These calculated values have been blurred a little, so none is exact

approximate HSE06 predicts that C on O's site next to F on O's site in monoclinic HfO2 in P21/c (remark: C_O–F_O(+5) may not be converged) has a thermodynamic +5/+4 level above the valence band of 2.17 eV.